Surrogate-model predictions for possibly hypothetical materials (not simulated directly).

With ML-r2SCAN+rVV10, we obtain for a-S55Na35Ge10 (remark: a learned potential made the glass) a Young's modulus of 23.0 GPa.

Calculations on amorphous Fe58Bi31B11 alloy with ML-r2SCAN (remark: a learned potential made the glass; the modulus is about 15% above a fully relaxed glass's) yield a Young's modulus of 61 GPa.

Calculations on a-HfO2-ZrO2-SiO2 (41 mol% ZrO2 and 5 mol% SiO2, balance HfO2) with ML-r2SCAN+rVV10 (remark: a learned potential made the glass) yield a Young's modulus of 141 GPa.

Calculations on a-Zr0.59Hf0.36La0.05O1.18N0.53 with ML-r2SCAN+rVV10 (remark: a learned potential made the glass) yield a Young's modulus of 147 GPa.

Calculations on a-TiO2-WO3-Ta2O5 (molar ratio 54.2:32.8:13) with ML-r2SCAN+rVV10 (remark: a learned potential made the glass) yield a Young's modulus of 73 GPa.

With ML-r2SCAN+rVV10, we obtain for a-Se50Ga27Ni15S8 (remark: a learned potential made the glass) a Young's modulus of 38.1 GPa.

With ML-r2SCAN+rVV10, we obtain for amorphous Ti70Nb13La12Al5 oxide (remark: a learned potential made the glass) a Young's modulus of 112 GPa.

With ML-r2SCAN+rVV10, we obtain for a-S42Ba39Sn19 (remark: a learned potential made the glass) a Young's modulus of 32.0 GPa.

With ML-r2SCAN+rVV10, we obtain for a-Se59Ge22As19 (remark: a learned potential made the glass) a Young's modulus of 16.4 GPa.

With ML-r2SCAN+rVV10, we obtain for a-TiO2-Ta2O5-ZrO2 (molar ratio 69.8:18.3:11.8) (remark: a learned potential made the glass) a Young's modulus of 111 GPa.

Calculations on a-GeO2-ZrO2 (44 mol% ZrO2, balance GeO2) with ML-r2SCAN+rVV10 (remark: a learned potential made the glass) yield a Young's modulus of 88 GPa.

Calculations on a-SiO2-MgO-B2O3 (molar ratio 74.9:18.2:7) with ML-r2SCAN+rVV10 (remark: a learned potential made the glass) yield a Young's modulus of 65 GPa.

With ML-r2SCAN, we obtain for a-Ni49W27N15Si9 (remark: a learned potential made the glass; the modulus is about 15% above a fully relaxed glass's) a Young's modulus of 164 GPa.

Calculations on a-Al2O3-HfO2-Nb2O5 (molar ratio 36.4:48.5:15.2) with ML-r2SCAN+rVV10 (remark: a learned potential made the glass) yield a Young's modulus of 137 GPa.

Calculations on a-Nb2O5-In2O3-La2O3 (molar ratio 64:30:6) with ML-r2SCAN+rVV10 (remark: a learned potential made the glass) yield a Young's modulus of 81 GPa.

Calculations on a-SiO2-HfO2-TiO2 (22 mol% HfO2 and 18 mol% TiO2, balance SiO2) with ML-r2SCAN+rVV10 (remark: a learned potential made the glass) yield a Young's modulus of 76 GPa.